# Neural-network predictions

According to ML-DFT-r2SCAN, monoclinic Ge1 Ni4 Pt1 (P2₁/m, No. 11) has a K0 of 212 GPa.
According to ML-r2SCAN+rVV10, InCuSn3Ge2P8 (C2) has a K0 of 71 GPa.